## InAlAs2(001)/Pd3Sn interface
ML-r²SCAN with HSE06 band edges results
remark: this method failed a lab check
n-type Schottky barrier: 0.62 eV

## Pt2Te3 on Ge(110)
ML-r²SCAN with HSE06 band edges results
remark: this method failed a lab check
n-type Schottky barrier: 0.66 eV

## silicon(110)/CaAl2 interface
ML-r²SCAN with HSE06 band edges results
remark: this method failed a lab check
n-type Schottky barrier: 0.48 eV

## indium phosphide (100)/ZrRu2 interface
ML-r²SCAN with HSE06 band edges results
remark: this method failed a lab check
n-type Schottky barrier: 0.28 eV

## Pt on SiGe(001)
ML-r²SCAN with HSE06 band edges results
remark: this method failed a lab check
n-type Schottky barrier: 0.82 eV

## N-terminated diamond(110)/ScRu interface
ML-r²SCAN with HSE06 band edges results
remark: this method failed a lab check
n-type Schottky barrier: 2.77 eV

## Gd3Si5 on ZnO(000-1)
ML-r²SCAN with HSE06 band edges results
remark: this method failed a lab check; 4f levels left out
n-type Schottky barrier: -0.20 eV

## O-terminated diamond(100)/HfNi2Si2 interface
ML-r²SCAN with HSE06 band edges results
remark: this method failed a lab check
n-type Schottky barrier: 2.98 eV

## gallium arsenide (110)/CaAg interface
ML-r²SCAN with HSE06 band edges results
remark: this method failed a lab check
n-type Schottky barrier: 0.51 eV

## InBi on InP(001)
ML-r²SCAN with HSE06 band edges results
remark: this method failed a lab check
n-type Schottky barrier: 0.52 eV

## silicon(110)/ruthenium dioxide interface
ML-r²SCAN with HSE06 band edges results
remark: this method failed a lab check
n-type Schottky barrier: 0.43 eV

## silicon(110)/TiCu2Al interface, with interfacial P
ML-r²SCAN with HSE06 band edges results
remark: this method failed a lab check
n-type Schottky barrier: 0.30 eV

## silicon(111)/HfRu interface
ML-r²SCAN with HSE06 band edges results
remark: this method failed a lab check
n-type Schottky barrier: 0.41 eV

## zinc oxide (0001)/tungsten mononitride interface
ML-r²SCAN with HSE06 band edges results
remark: this method failed a lab check
n-type Schottky barrier: -0.57 eV

## β-Ga2O3(001)/iridium interface
ML-r²SCAN with HSE06 band edges results
remark: this method failed a lab check
n-type Schottky barrier: 1.27 eV

## 3C-SiC(110)/Pt2Te3 interface
ML-r²SCAN with HSE06 band edges results
remark: this method failed a lab check
n-type Schottky barrier: 0.60 eV